Surrogate-model predictions

{"compound": "γ-AgI (110) covered by cubic TiRu (110)", "method": "ML-r2SCAN+rVV10", "remark": "this method failed a lab check: work of separation", "W_sep [J/m²]": 1.64}
{"compound": "antiperovskite Ti₃InN (111) covered by cubic CoSi₂ (111)", "method": "ML-r2SCAN+rVV10", "W_sep [J/m²]": 3.58}
{"compound": "Pnma Ni2Si(001) on Pn-3m Cu2O(111)", "method": "ML-r2SCAN+rVV10", "remark": "this method failed a lab check: work of separation", "W_sep [J/m²]": 2.31}
{"compound": "P6/mmm LaGa2(10-11) on P-3m1 SrMg2As2(0001)", "method": "ML-r2SCAN+rVV10", "remark": "this method failed a lab check: work of separation", "W_sep [J/m²]": 1.13}
{"compound": "Pm-3m MgAu(111) on F-43m CdTe(111)A", "method": "ML-r2SCAN+rVV10", "remark": "this method failed a lab check: work of separation", "W_sep [J/m²]": 1.07}
{"compound": "orthorhombic Pd₃S (111) covered by cubic DyH₂ (111)", "method": "ML-r2SCAN+rVV10", "W_sep [J/m²]": 2.65}
{"compound": "Cmcm ScSi(001) on Fm-3m Na2Se(111)", "method": "ML-r2SCAN+rVV10", "remark": "this method failed a lab check: work of separation", "W_sep [J/m²]": 0.42}
{"compound": "Fd-3m MgCu2(110) on Fm-3m Ag(110)", "method": "ML-r2SCAN+rVV10", "W_sep [J/m²]": 2.8}
{"compound": "pyrochlore Gd₂Ti₂O₇ (100) covered by tetragonal NbAs (001)", "method": "ML-r2SCAN+rVV10", "remark": "this method failed a lab check: work of separation", "W_sep [J/m²]": 1.2}
{"compound": "rhombohedral CuGaO₂ (011̄2) covered by cubic TiRu (110)", "method": "ML-r2SCAN+rVV10", "remark": "this method failed a lab check: work of separation", "W_sep [J/m²]": 2.23}
{"compound": "orthorhombic Pd₃Te₂ (010) covered by cubic TiN (100)", "method": "ML-r2SCAN+rVV10", "W_sep [J/m²]": 1.47}
{"compound": "Im-3m Mo(100) on Pmn21 Cu2CdSiSe4(010)", "method": "ML-r2SCAN+rVV10", "remark": "this method failed a lab check: work of separation", "W_sep [J/m²]": 2.55}